Surrogate-model predictions for possibly hypothetical materials (not calculations)

ML-r²SCAN gives LaMgZn11 [C2/m] a predicted bandgap of 0.0 eV. ML-r²SCAN predicts that AgHgVO4 [Pnma] has a static dielectric constant ε0 of 14. ML-RPBE gives the (100) face of V4Pd [C2/c] a RPBE Ead(OH) of -1.7 eV. ML-r2SCAN+rVV10 predicts that the (001) face of Pd2Cu [C2/m] has a surface energy of 2.0 J/m².